# Estimates from a network trained on simulations (not calculations)

Q: What does ML-HSE06 hybrid DFT give for monoclinic Br2C3Ni2O8Sr in P21/c, No. 14?
A: The estimated Eg is 4.14 eV.

Q: What does ML-HSE06 hybrid DFT give for tetragonal Fe2H12Li2LuY in I-42d, No. 122?
A: The estimated Eg is 3.81 eV.

Q: What does ML-HSE06 hybrid DFT give for monoclinic Al4FeNaO8 in P2/m, No. 10?
A: The estimated Eg is 3.68 eV.

Q: What does ML-G0W0 with spin-orbit coupling give for Ba2Pa2O7 in P-1?
A: The estimated Eg is 5.23 eV.

Q: What does ML-HSE06 hybrid DFT give for tetragonal Ca6OPd12Sr3Zr2 in P4mm, No. 99?
A: The estimated Eg is 0.00 eV.

Q: What does ML-HSE06 hybrid DFT give for Sn2V3O8 in P43212?
A: The estimated Eg is 1.27 eV.

Task: estimate the ML-HSE06 hybrid DFT result for rhombohedral CoHfN2 in R3c, No. 161.
Answer: estimated Eg 2.08 eV

Task: estimate the ML-HSE06 hybrid DFT result for monoclinic BaGeO6S in P21, No. 4.
Answer: estimated Eg 5.45 eV

Q: What does ML-HSE06 hybrid DFT give for trigonal Al3B20Ge4In2Mg6O5 in P-3m1, No. 164?
A: The estimated Eg is 0.12 eV.

Q: What does ML-HSE06 hybrid DFT give for monoclinic Au2Ba5N2 in C2/m, No. 12?
A: The estimated Eg is 0.00 eV.

Q: What does ML-HSE06 hybrid DFT give for tetragonal As2HfZn in I-42d, No. 122?
A: The estimated Eg is 1.44 eV.

Q: What does ML-HSEsol give for tetragonal Br40Hg7K24Pb in I-4m2, No. 119?
A: The estimated Eg is 3.25 eV.

Q: What does ML-HSE06 hybrid DFT give for orthorhombic AgPaTe3Tl in Cmcm, No. 63?
A: The estimated Eg is 1.71 eV.

Q: What does ML-HSE06 hybrid DFT give for langbeinite-type Cs2Mo3Ni2O12?
A: The estimated Eg is 4.96 eV.

Task: estimate the ML-GW (G₀W₀@HSE06) result for Zn2Ge2TeF13 in P2.
Answer: estimated Eg 4.14 eV

Task: estimate the ML-HSE06 hybrid DFT result for AgSe2O5 in Pbcn.
Answer: estimated Eg 1.48 eV

Q: What does ML-HSE06 hybrid DFT give for hexagonal Cs3FeO6 in P6322, No. 182?
A: The estimated Eg is 2.68 eV.

Task: estimate the ML model of an optimally tuned hybrid with spin-orbit coupling result for triclinic AsLu2O6Tm in P1, No. 1 (remark: 4f levels left out).
Answer: estimated Eg 4.74 eV

Task: estimate the ML-HSE06 hybrid DFT result for orthorhombic Bi6CuIn3La5Tb10 in Amm2, No. 38 (remark: 4f levels left out).
Answer: estimated Eg 0.00 eV

Q: What does ML-HSE06 hybrid DFT give for orthorhombic S15SeSrZn15 in Pmc21, No. 26?
A: The estimated Eg is 3.13 eV.

Task: estimate the ML-HSE06 hybrid DFT result for trigonal Cl6InNaPa in P-31c, No. 163.
Answer: estimated Eg 3.36 eV

Task: estimate the ML-HSE06 hybrid DFT result for C7H12AgN5S3 in P-1.
Answer: estimated Eg 4.29 eV

Task: estimate the ML-HSE06 hybrid DFT result for triclinic Np2O21PbRb15S2 in P-1, No. 2.
Answer: estimated Eg 2.82 eV

Task: estimate the ML-HSE06 hybrid DFT result for monoclinic Ba2CuSe6U in P21/c, No. 14.
Answer: estimated Eg 0.79 eV